Estimated by a model fitted to DFT

We ran surrogate HSE06 on the Li-W pair (LiHf–WHf) in hafnium dioxide [Pca21, no. 29] and found that its binding energy of the complex (Fermi level at the host's own trapped hole's level, positive means attraction) is 0.14 eV.